ML estimates for possibly hypothetical materials (not first-principles results).

BiYO3 in Pnma, orthorhombic | ML-r²SCAN | electron effective mass m*: 0.93 m₀
Bi (bismuth) in R-3m, rhombohedral, Ti at infinite dilution | ML-r2SCAN+rVV10 | enthalpy of solution from the pure element: 1.36 eV
Fe3Si–GaN (000-1) interface | ML-r²SCAN | interfacial energy γ: 2.39 J m⁻²
InxGa1−xSb (x = 0.75)/In0.0625Al0.4375Ga0.5Sb (substrate: InAs(001)) | ML-HSE06 + SOC (remark: this method failed a lab check) | ΔE_c (In0.0625Al0.4375Ga0.5Sb relative to In0.75Ga0.25Sb): 0.55 eV